Within ML-r²SCAN+U, MgNaCoF6 (space group P21/c, monoclinic) is found to have a predicted direct gap Eg^dir of 2.69 eV.
Within ML-HSE06 hybrid DFT, Ba2PdF6 (space group P42/mnm, tetragonal) is found to have a predicted direct gap Eg^dir of 4.41 eV.
Within ML-HSE06 hybrid DFT, Li2NbSbO6 (space group R-3) is found to have a predicted direct gap Eg^dir of 4.79 eV.
Within ML-HSE06 hybrid DFT, Nd4Hf3TiO14 (space group R-3m) (remark: 4f levels left out) is found to have a predicted direct gap Eg^dir of 4.81 eV.
Within ML-HSE06 hybrid DFT, Mn7Fe2O9 (space group Fm-3m, cubic) is found to have a predicted direct gap Eg^dir of 2.51 eV.
Within ML-r²SCAN+U, Ba2Nb3PO12 (space group Cmm2, orthorhombic) is found to have a predicted direct gap Eg^dir of 3.17 eV.
Within ML-r2SCAN meta-GGA, SrV2O6 (space group Pmc21, orthorhombic) is found to have a predicted direct gap Eg^dir of 2.76 eV.
Within ML-r2SCAN meta-GGA, Mg3In12Ga2Te2S21 (space group P2221) is found to have a predicted direct gap Eg^dir of 0.93 eV.
Within ML-HSE06 hybrid DFT, Sc3AsO7 (space group C2221) is found to have a predicted direct gap Eg^dir of 5.32 eV.
Within ML-HSE06 hybrid DFT, V2Ga4Bi8Te17 (space group P-3m1) is found to have a predicted direct gap Eg^dir of 0.86 eV.
CsBiCdCl6 (space group P312) was studied in ML-r²SCAN+rVV10, where its predicted direct gap Eg^dir equals 4.39 eV.
Within ML-r2SCAN meta-GGA, Al2HfNbN5 (space group Cm) is found to have a predicted direct gap Eg^dir of 1.61 eV.
Within ML-r²SCANh, BW3O8 (space group P4132, cubic) is found to have a predicted direct gap Eg^dir of 2.02 eV.
Within ML-r2SCAN meta-GGA, KPbIO6 (space group P6322, hexagonal) is found to have a predicted direct gap Eg^dir of 2.11 eV.
Within ML-HSE06 hybrid DFT, C3H10N2SbZn (space group Pbcm, orthorhombic) is found to have a predicted direct gap Eg^dir of 3.34 eV.
Within ML-HSE06 hybrid DFT, Li2NiP2N2O12 (space group Cmcm, orthorhombic) is found to have a predicted direct gap Eg^dir of 4.06 eV.